Machine-learning estimates, not calculations

Formula & Functional & Remark & W_sep [J m-2] \\
\hline
D03 LaMg3 (110) with an α-V3S (110) overlayer & surrogate r2SCAN+rVV10 & - & 2.16 \\
CaFe2O4-type SrIn2O4 (100) with a trigonal CaIr2P2 (0001) overlayer & surrogate r2SCAN+rVV10 & - & 2.27 \\
Pm-3m YPd3(100) on Pm-3m K3AuO(110) & surrogate r2SCAN+rVV10 & this method failed a lab check: work of separation & 0.94 \\
Pm-3m ScRh3(111) on Fm-3m Co2FeGa(100) & surrogate r2SCAN+rVV10 & - & 4.31 \\
tetragonal BiOI (001) with a tetragonal Zr3Te (100) overlayer & surrogate r2SCAN+rVV10 & this method failed a lab check: work of separation & 0.93 \\
double perovskite Ca3WO6 (001) with a cubic BaMoO3 (110) overlayer & surrogate r2SCAN+rVV10 & this method failed a lab check: work of separation & 1.69 \\
P4/mbm Nb3Si2(110) on P213 PtAl(110) & surrogate r2SCAN+rVV10 & - & 4.35 \\
R-3m B13C2(01-12) on P63/mmc Ho(10-10) & surrogate r2SCAN+rVV10 & - & 4.18 \\
δ-ZnCl2 (110) with an orthorhombic InI (001) overlayer & surrogate r2SCAN+rVV10 & - & 0.45 \\
orthorhombic BiVO4 (010) with an orthorhombic Y3TaO7 (010) overlayer & surrogate r2SCAN+rVV10 & - & 1.28 \\
cubic BaZrO3 (110) with a hexagonal SrIn2P2 (10-10) overlayer & surrogate r2SCAN+rVV10 & - & 0.6 \\
P-6m2 MoC(10-10) on Fm-3m Rh2P(111) & surrogate r2SCAN+rVV10 & - & 3.91 \\
Pna21 ZnCl2(010) on I-42d CuAlS2(110) & surrogate r2SCAN+rVV10 & - & 0.71 \\
Fd-3m Si(100) on Pmc21 InGaN2(010) [wurtzite (10-10)] & surrogate r2SCAN+rVV10 & - & 2.15 \\
hexagonal Co (0001) with a hexagonal YGa2 (0001) overlayer & surrogate r2SCAN+rVV10 & - & 3.18 \\
tetragonal CuAl2 (110) with a hexagonal V2AlC (0001) overlayer & surrogate r2SCAN+rVV10 & - & 4.67 \\
δ-UO3 (100) with a tetragonal TiGa3 (112) overlayer & surrogate r2SCAN+rVV10 & this method failed a lab check: work of separation & 1.46 \\
tetragonal SrMoO4 (101) with an orthorhombic YGe3 (010) overlayer & surrogate r2SCAN+rVV10 & this method failed a lab check: work of separation & 1.01 \\
orthorhombic Sn2S3 (001) with a CsCl-type HoHg (111) overlayer & surrogate r2SCAN+rVV10 & this method failed a lab check: work of separation & 2.99 \\
cubic RbGeI3 (100) with an orthorhombic Sr2Ta2O7 (010) overlayer & surrogate r2SCAN+rVV10 & - & 0.34 \\
P-3m1 Zr5Te6(10-11) on P-6m2 MoP(0001) & surrogate r2SCAN+rVV10 & - & 2.4 \\
cubic Si (111) with a trigonal Pr2O3 (01-11) overlayer & surrogate r2SCAN+rVV10 & - & 1.95 \\
Nb (110) deposited on OsB2 (210) & surrogate r2SCAN+rVV10 & this method has passed no lab check, and failed one on pairs that react & 4.56 \\
P63/mmc LaSeF(0001) on P-62m CaAgP(10-10) & surrogate r2SCAN+rVV10 & - & 1.84 \\
TiN (001) deposited on MgWO4 (−111) & surrogate r2SCAN+rVV10 & this method failed a lab check: a work of adhesion's change between two substrates & 1.06 \\
tetragonal MgH2 (101) with a cubic LaZn (110) overlayer & surrogate r2SCAN+rVV10 & this method failed a lab check: work of separation & 1.08 \\
orthorhombic LaAsTe (100) with an orthorhombic Bi2TeO6 (110) overlayer & surrogate r2SCAN+rVV10 & - & 1.81 \\
rhombohedral LaAlO3 (11-20) with a monoclinic ZrSe3 (001) overlayer & surrogate r2SCAN+rVV10 & - & 0.44 \\
orthorhombic SrSn (111) with a tetragonal MnPd (110) overlayer & surrogate r2SCAN+rVV10 & - & 1.87 \\
P4/mmm PdHg(110) on Pnma CsPbBr3(010) & surrogate r2SCAN+rVV10 & this method failed a lab check: work of separation & 0.62 \\
rhombohedral Al2O3 (11-23) with a monoclinic YTaO4 (001) overlayer & surrogate r2SCAN+rVV10 & - & 1.57 \\
L21 Co2FeAl (100) with a TiSi2 (001) [Fddd] overlayer & surrogate r2SCAN+rVV10 & - & 4.46 \\